Formula & Functional & Remark & Zero-frequency dielectric constant \\
\hline
a-Al–Si–Hf–O (15.8 at.% Al, 12.2 at.% Si, 7.9 at.% Hf and 64 at.% O) & ML-r2SCAN & a learned potential made the glass & 8.3 \\
amorphous La55Hf45 oxynitride with 10% N & ML-r2SCAN & a learned potential made the glass & 23.3 \\
amorphous Al77Mo16Ti7 oxide & ML-r2SCAN & a learned potential made the glass & 10.8 \\
a-In–Ga–Sn–O (21 at.% In, 12 at.% Ga, 5.8 at.% Sn and 61.2 at.% O) & ML-r2SCAN & a learned potential made the glass & 14.7 \\
a-Ti–Zr–Ge–O (14 at.% Ti, 12.7 at.% Zr, 6.7 at.% Ge and 66.7 at.% O) & ML-r2SCAN & a learned potential made the glass & 20.5 \\
a-Sn–Si–W–O (14.9 at.% Sn, 12.1 at.% Si, 4.8 at.% W and 68.3 at.% O) & ML-r2SCAN & a learned potential made the glass & 8.7 \\
a-InTaTe (atomic ratio In:Ta:Te = 24:13:63) & ML-r2SCAN & a learned potential made the glass & 23.2 \\
a-In–Al–Ga–O (22 at.% In, 9.2 at.% Al, 8.8 at.% Ga and 60 at.% O) & ML-r2SCAN & a learned potential made the glass & 13.4 \\
a-B–Te–O (21.8 at.% B, 15.2 at.% Te and 63 at.% O) & ML-r2SCAN & a learned potential made the glass & 10.7 \\
amorphous Al88Si12 oxide & ML-r2SCAN & a learned potential made the glass & 8.0 \\
amorphous As46Se41S13 & ML-r2SCAN & a learned potential made the glass & 11.0 \\
a-Nb–Pb–O (26.9 at.% Nb, 3 at.% Pb and 70.1 at.% O) & ML-r2SCAN & a learned potential made the glass & 24.3 \\
a-KAsSeS (atomic ratio K:As:Se:S = 36:10:39:15) & ML-r2SCAN & a learned potential made the glass & 10.5 \\
a-Si–Sn–O (29.7 at.% Si, 3.7 at.% Sn and 66.7 at.% O) & ML-r2SCAN & a learned potential made the glass & 4.43 \\
a-Zr–Bi–Ti–O (21.2 at.% Zr, 11.6 at.% Bi, 2.5 at.% Ti and 64.7 at.% O) & ML-r2SCAN & a learned potential made the glass & 25.4 \\
amorphous Ge18Al5Se50Mg27 & ML-r2SCAN & a learned potential made the glass & 12.4 \\
amorphous Si42B39P19 oxide & ML-r2SCAN & a learned potential made the glass & 3.89 \\
a-GeTeS (atomic ratio Ge:Te:S = 27:41:32) & ML-r2SCAN & a learned potential made the glass & 14.2 \\
a-GaSbSe (atomic ratio Ga:Sb:Se = 10:42:48) & ML-r2SCAN & a learned potential made the glass & 27.5 \\
amorphous As13Se68Te19 & ML-r2SCAN & a learned potential made the glass & 14.6 \\
a-La–Ti–Hf–O–N (20.9 at.% La, 11.4 at.% Ti, 5.7 at.% Hf, 54.5 at.% O and 7.4 at.% N) & ML-r2SCAN & a learned potential made the glass & 24.6 \\
a-Si–Y–La–O (29.4 at.% Si, 3.1 at.% Y, 1.7 at.% La and 65.9 at.% O) & ML-r2SCAN & a learned potential made the glass & 5.45 \\
a-La–Al–Ti–Zr–O (22.1 at.% La, 6.5 at.% Al, 6.1 at.% Ti, 3.4 at.% Zr and 61.9 at.% O) & ML-r2SCAN & a learned potential made the glass & 22.3 \\
a-Ga–P–Mg–O (21.9 at.% Ga, 10.6 at.% P, 4 at.% Mg and 63.4 at.% O) & ML-r2SCAN & a learned potential made the glass & 8.2 \\
amorphous Sn60In32Ti8 oxide & ML-r2SCAN & a learned potential made the glass & 15.8 \\
a-Si–Al–Y–Zr–O–N (19.2 at.% Si, 6.9 at.% Al, 6.5 at.% Y, 3.6 at.% Zr, 59.2 at.% O and 4.5 at.% N) & ML-r2SCAN & a learned potential made the glass & 8.7 \\
a-Zn–Sn–Ta–O (31.3 at.% Zn, 6 at.% Sn, 5.6 at.% Ta and 57.2 at.% O) & ML-r2SCAN & a learned potential made the glass & 15.3 \\
a-TaGaAsSe (atomic ratio Ta:Ga:As:Se = 20:19:33:28) & ML-r2SCAN & a learned potential made the glass & 17.0 \\
a-In–Ga–Si–O (30.7 at.% In, 5.5 at.% Ga, 3.1 at.% Si and 60.6 at.% O) & ML-r2SCAN & a learned potential made the glass & 14.6 \\
a-NiGeSbTe (atomic ratio Ni:Ge:Sb:Te = 38:25:26:11) & ML-r2SCAN & a learned potential made the glass & 24.0 \\
amorphous barium monoxide & ML-r2SCAN & a learned potential made the glass & 17.9 \\
amorphous Si91Pd9 oxide & ML-r2SCAN & a learned potential made the glass & 4.17 \\